1. Y2IrAu (Fm-3m), (211) surface: ML-r²SCAN work function φ 3.20 eV
2. Sn(100) on CaF₂(110): ML-r2SCAN+rVV10 with HSE06 band edges electron barrier height 4.35 eV
3. Si0.28125Ge0.71875/Sn on Si0.5Ge0.5(001): ML-HSE06 + SOC (remark: this method failed a lab check) ΔE_c (Sn relative to Si₀.₂₈₁₂₅Ge₀.₇₁₈₇₅) -0.09 eV
4. Al4SiGeS2 (Cc): ML-HSE clamped-ion dielectric permittivity ε(∞) 8.4
5. B₀.₉Y₀.₁O₁.₅ glass: ML-r2SCAN with HSE06's shift (remark: a learned potential made the glass; this method failed a lab check) predicted Tauc gap energy E_T 7.19 eV
6. junction between In₀.₃₁₂₅Ga₀.₆₈₇₅As and In₀.₆₈₇₅Al₀.₂₅Ga₀.₀₆₂₅P grown on InP(001): ML-HSE06 + SOC (remark: this method failed a lab check) ΔE_v (In₀.₃₁₂₅Ga₀.₆₈₇₅As relative to In₀.₆₈₇₅Al₀.₂₅Ga₀.₀₆₂₅P) 0.53 eV
7. NiAlLaO₄ (P-4b2, No. 117): ML-r2SCAN+U formation energy -2.93 eV/atom
8. BiOBr(001) [P4/nmm]/MnF₂(100) [P4₂/mnm] heterojunction: ML-r2SCAN+rVV10 with HSE06 band edges ΔE_v (BiOBr relative to MnF₂) -0.50 eV
9. amorphous Al₂O₃ with a ZrCd overlayer: ML-r²SCAN (remark: a learned potential made the glass) unrelaxed W_ad 1.17 J m⁻²
10. ordered Mg₀.₂₅Cd₀.₅Zn₀.₂₅Te (I-4, No. 82), interstitial hydrogen atom, under the most favorable growth conditions for the defect: ML-r2SCAN+rVV10 with HSE06 band edges (remark: further charges may be stable) defect formation energy E^f for a mid-gap Fermi level 2.04 eV
11. Nd₅GaS₈ (P6₃, No. 173), calculated at 300 K: ML-r²SCAN lattice contribution to thermal conductivity in the isotopically pure limit 1.11 W/m-K
12. Ga in Ag at 400 K: ML-r²SCAN segregation free energy at grain boundaries (ΔF_seg) -0.18 eV